Learned estimates of DFT results for possibly hypothetical materials (not first-principles results):

When Y₃Si₅ on an α-Ga₂O₃(0001) substrate is calculated with ML-r2SCAN, the interfacial energy γ is -4.07 J/m².
When MoRh₃ on a β-Ga₂O₃(100) substrate is calculated with ML-r2SCAN, the interfacial energy γ is 2.42 J/m².
We ran ML-r2SCAN on Bi on InAlAs2(110) and found that its interfacial energy γ is 0.57 J/m².
When molybdenum disilicide on a H-terminated diamond(110) substrate is calculated with ML-r2SCAN, the interfacial energy γ is 1.44 J/m².
When ZrCr₂ on an AlGaAs₂(001) substrate is calculated with ML-r2SCAN, the interfacial energy γ is 0.01 J/m².
When iridium oxide on an AlGaSb₂(001) substrate is calculated with ML-r2SCAN, the interfacial energy γ is -4.49 J/m².
When TaRu on a 4H-SiC(0001̄) substrate is calculated with ML-r2SCAN, the interfacial energy γ is 1.23 J/m².
When ScAg on a H-terminated diamond(001) substrate is calculated with ML-r2SCAN, the interfacial energy γ is 1.14 J/m².
When PdSn₄ on an aluminum arsenide (001) substrate is calculated with ML-r2SCAN, the interfacial energy γ is 0.71 J/m².
When Hf₂Ga on a β-Ga₂O₃(001) substrate is calculated with ML-r2SCAN, the interfacial energy γ is -2.37 J/m².
When Ni₂In₃ on a boron phosphide (001) substrate is calculated with ML-r2SCAN, the interfacial energy γ is 1.21 J/m².
We ran ML-r2SCAN on YPb3 on GaAs(001) and found that its interfacial energy γ is -0.06 J/m².
We ran ML-r2SCAN on trivanadium silicide on a Ga₂AsSb(001) substrate and found that its interfacial energy γ is 0.98 J/m².
We ran ML-r2SCAN on Y5Sn3 on diamond(111) and found that its interfacial energy γ is 3.04 J/m².
We ran ML-r2SCAN on ScNi₂ on an O-terminated diamond(111) substrate and found that its interfacial energy γ is -4.88 J/m².
We ran ML-r2SCAN on titanium trialuminide on an AlGaAs₂(110) substrate and found that its interfacial energy γ is 1.08 J/m².